Surrogate-model predictions

| formula | symmetry | system | method | result |
|---|---|---|---|---|
| wurtzite AlN | - | Y on the Al site complexed with C on the Al site | ML-estimated hybrid DFT (HSE06) | binding energy (positive if they attract) (Fermi level at the conduction band's bottom) 1.1 eV |
| monoclinic HfO2 | P21/c | Br on O's site next to Ta on Hf's site | ML-estimated hybrid DFT (HSE06) | binding energy (positive if they attract) (Br_O(+1) + Ta_Hf(0) → Br_O–Ta_Hf(+1)) 0.32 eV |
| m-O2Zr | - | interstitial Ni complexed with N on the O site | ML-predicted hybrid DFT (HSE06) | binding energy (positive if they attract) (N_O(-1) + Ni_i(+1) → N_O–Ni_i(0)) 0.64 eV |
| 4H-SiC | P63mc | Be on C's site next to Cl on C's site | estimated hybrid DFT (HSE06) | binding energy (positive if they attract) (Be_C(-2) + Cl_C(+2) → Be_C–Cl_C(0)) 2.23 eV |
| ZrSiO4 | I41/amd | Ca on Zr's site next to Te on O's site | ML-estimated hybrid DFT (HSE06) | binding energy (positive if they attract) (Ca_Zr(0) + Te_O(+2) → Ca_Zr–Te_O(+2)) 3.35 eV |
| wurtzite GaN | - | Ga self-interstitial complexed with Y on the Ga site | ML-estimated hybrid DFT (HSE06) | binding energy (positive if they attract) (between neutral defects) 0.36 eV |
| α-quartz O2Si | P3_221 | Hf on the Si site complexed with Be on the Si site | estimated hybrid DFT (HSE06) | binding energy (positive if they attract) (Fermi level at mid-gap) 0.26 eV |
| indium gallium zinc oxide InGaZnO4 | P2/m | Y on the Ga site complexed with Sc on the Zn site, ordered alloy | surrogate hybrid DFT (HSE06) | binding energy (positive if they attract) (Sc_Zn(+1) + Y_Ga(0) → Sc_Zn–Y_Ga(+1)) 0.1 eV |
| 2H-S2W | P6_3/mmc | interstitial C complexed with Hf on the W site | estimated hybrid DFT (HSE06) | binding energy (positive if they attract) (Hf_W(-1) + C_i(+1) → Hf_W–C_i(0)) 2.37 eV |
| BN | F-43m | Li on B's site next to Y on B's site | estimated hybrid DFT (HSE06) | binding energy (positive if they attract) (Fermi level at the conduction band's bottom) 0.25 eV |
| hexagonal La2O3 | P-3m1 | C on O's site next to Sr on La's site | estimated hybrid DFT (HSE06) | binding energy (positive if they attract) (C_O(+6) + Sr_La(-1) → C_O–Sr_La(+5)) 1.2 eV |
| Si-I | - | Si self-interstitial complexed with interstitial F | ML-predicted hybrid DFT (HSE06) | binding energy (positive if they attract) (F_i(-1) + Si_i(0) → F_i–Si_i(-1)) 1.66 eV |
| beta-Ga2O3 | C2/m | Be on the Ga site complexed with B on the Ga site | ML-predicted hybrid DFT (HSE06) | binding energy (positive if they attract) (B_Ga(0) + Be_Ga(-1) → B_Ga–Be_Ga(-1)) 0.01 eV |
| β-N4Si3 | - | interstitial vanadium complexed with the N vacancy | estimated hybrid DFT (HSE06) | binding energy (positive if they attract) (Fermi level at mid-gap) 3.48 eV |
| hafnium zirconium oxide HfZrO4 | Pc | Sc on the Hf site complexed with Ga on the Hf site, ordered alloy | estimated hybrid DFT (HSE06) | binding energy (positive if they attract) (between neutral defects) 0.82 eV |
| molybdenite (MoS2) | P6_3/mmc | Ti on the Mo site complexed with B on the Mo site | ML-hybrid DFT (HSE06) | binding energy (positive if they attract) (B_Mo(-1) + Ti_Mo(-2) → B_Mo–Ti_Mo(-3)) -0.43 eV |